Surrogate-model predictions

With ML-predicted r²SCAN+rVV10, we obtain for a film of Pm-3m AuZn (110) on I-42d AgGaTe2 (101) (remark: this method failed a lab check: work of separation) an interfacial work of separation of 1.1 J/m^2.

With ML-predicted r²SCAN+rVV10, we obtain for a film of P4/mbm Nb3Si2 (100) on P-1 Te3SeO8 (001) (remark: this method failed a lab check: work of separation) an interfacial work of separation of 3.2 J/m^2.

Calculations on Pnnm Zr2Se(100) on P63/mmc Mg3BN3(10-10) with ML-predicted r²SCAN+rVV10 (remark: this method failed a lab check: work of separation) yield an interfacial work of separation of 1.8 J/m^2.

Calculations on a film of Pm-3m Sr3SnO (110) on R-3m RbSmSe2 (10-14) with ML-predicted r²SCAN+rVV10 (remark: this method failed a lab check: work of separation) yield an interfacial work of separation of 0.7 J/m^2.

Calculations on Fd-3m LuRh2(110) on P63/mmc Ru(10-11) with ML-predicted r²SCAN+rVV10 yield an interfacial work of separation of 4.5 J/m^2.

Calculations on a film of F-43m AlAs (110) on Pnma Ca2SiO4 (100) with ML-predicted r²SCAN+rVV10 yield an interfacial work of separation of 0.7 J/m^2.

With ML-predicted r²SCAN+rVV10, we obtain for a film of C2/m TaSb2 (001) on Cmcm Pd3S (001) an interfacial work of separation of 3.1 J/m^2.

With ML-predicted r²SCAN+rVV10, we obtain for P4/nmm HfSiS(001) on I4/mcm CuAl2(110) an interfacial work of separation of 0.6 J/m^2.

With ML-predicted r²SCAN+rVV10, we obtain for Cmcm YGe(001) on P63/mmc ZrNi3(10-10) an interfacial work of separation of 3.1 J/m^2.

Calculations on a film of P4/nmm Ba2OTe (001) on P2_12_12_1 ZnO2H2 (101) with ML-predicted r²SCAN+rVV10 yield an interfacial work of separation of 0.5 J/m^2.

Calculations on a film of Fm-3m Co (110) on I4/mcm Hf2Si (211) with ML-predicted r²SCAN+rVV10 yield an interfacial work of separation of 4 J/m^2.

Calculations on a film of P-3m1 TiTe2 (0001) on Fd-3m YNi2 (100) with ML-predicted r²SCAN+rVV10 yield an interfacial work of separation of 1.6 J/m^2.

With ML-predicted r²SCAN+rVV10, we obtain for a film of P6_3/mmc Er (0001) on Pm-3m ErMg (111) an interfacial work of separation of 2.3 J/m^2.

With ML-predicted r²SCAN+rVV10, we obtain for Mo(110) on LiYF4(101) (scheelite structure) (remark: this method failed a lab check: a work of adhesion's change between two substrates) an interfacial work of separation of 0.6 J/m^2.

Calculations on Pm-3m YbIn(111) on Fm-3m LiBr(100) with ML-predicted r²SCAN+rVV10 (remark: this method failed a lab check: work of separation) yield an interfacial work of separation of 0.4 J/m^2.

With ML-predicted r²SCAN+rVV10, we obtain for a film of Im-3m Li (111) on P6_3/mmc K3As (0001) (remark: this method failed a lab check: work of separation) an interfacial work of separation of 0.6 J/m^2.

With ML-predicted r²SCAN+rVV10, we obtain for a film of P6_3/mmc Ti3Al (10-10) on C2/c SrAl4O7 (100) (remark: this method failed a lab check: work of separation) an interfacial work of separation of 2.1 J/m^2.

With ML-predicted r²SCAN+rVV10, we obtain for a film of Fd-3m MgCu2 (111) on P6_3/mmc BN (0001) (remark: this method failed a lab check: work of separation) an interfacial work of separation of 0.6 J/m^2.

Calculations on a film of Pm-3m ScPt3 (100) on I4/mmm PbF4 (001) with ML-predicted r²SCAN+rVV10 (remark: this method failed a lab check: work of separation) yield an interfacial work of separation of 5.4 J/m^2.

With ML-predicted r²SCAN+rVV10, we obtain for P63/mmc Ru2B3(10-12) on I4/mmm In(101) an interfacial work of separation of 2.4 J/m^2.

Calculations on I4/mmm MoSi2(101) on R-3m CuRhO2(01-12) with ML-predicted r²SCAN+rVV10 (remark: this method failed a lab check: work of separation) yield an interfacial work of separation of 2.6 J/m^2.

With ML-predicted r²SCAN+rVV10, we obtain for a film of P6_3/mmc Re (10-11) on R-3m RbLuS2 (10-11) (remark: this method failed a lab check: work of separation) an interfacial work of separation of 1.2 J/m^2.

Calculations on Pd (001)/LaInO3 (010) with ML-predicted r²SCAN+rVV10 (remark: this method failed a lab check: a work of adhesion's change between two substrates) yield an interfacial work of separation of 2.1 J/m^2.

With ML-predicted r²SCAN+rVV10, we obtain for a film of I-42d CuAlSe2 (110) on Pm-3m TlCl (110) an interfacial work of separation of 0.6 J/m^2.